However they are worded, all statements below give machine-learned estimates of the named method's results, not calculations or measurements. Some random noise has been added.

What does surrogate HSE06 give for the binding energy (positive = bound) for neutral pair from neutral constituents of a Clᵢ-C(Ge) pair in α-Ge? 0.2 eV.
Within surrogate HSE06, the complex binding energy for neutral pair from neutral constituents (positive means attraction) for the ($\mathrm{S_{i}}$–$\mathrm{N_{Ge}}$) defect complex in Ge comes to 2.2 eV.
Density functional theory with surrogate HSE06 puts the overall binding energy for a monovacancy with one P and three Bi substituted in its first shell in diamond cubic silicon (remark: all defects neutral) at 7.1 eV.
If surrogate HSE06 is used for a complex of one vacancy and one Ga and two In on adjoining lattice sites in diamond cubic Si (Fd-3m, cubic) (remark: all defects neutral), the resulting total vacancy-dopant binding energy is about 4.7 eV.
Within surrogate HSE06, the incremental binding energy (separate cluster and interstitial minus the combined complex, all neutral) for the defect in Si-I made by adding the Sc_i defect to a monovacancy with four As substituted in its first shell comes to 2.19 eV.
For Bi on Ge's site next to Re on Ge's site in diamond-cubic Ge (Fd-3m), the complex binding energy for neutral defects (positive = bound) at the surrogate HSE06 level of theory is 0.83 eV.
Surrogate HSE06 incremental interstitial binding energy for a single Ge4V defect in silicon after capturing an extra carbon atom between lattice sites (remark: all defects neutral): about 5.10 eV.
Surrogate HSE06 | a vacant site bordered by one Si and one Al in substitutional positions in α-Ge | total binding energy (fully separated minus clustered, neutral charge states throughout) | 1.05 eV
Here the neutral-interstitial binding energy for a single aluminum interstitial added to the vacancy-centred AlV cluster in germanium is given by surrogate HSE06 as 4.4 eV.
Applied to a Ni substitutional next to an interstitial Mn atom in diamond-cubic Ge, surrogate HSE06 gives the binding energy Eb for neutral pair from neutral constituents (positive if bound) as 1.77 eV.
If you need the incremental binding energy (separate cluster and interstitial minus the combined complex, all neutral) for a vacancy whose nearest neighbours include two Se in diamond cubic Si (Fd-3m, No. 227) after capturing one fluorine atom in an interstitial position, surrogate HSE06 gives 2.7 eV.
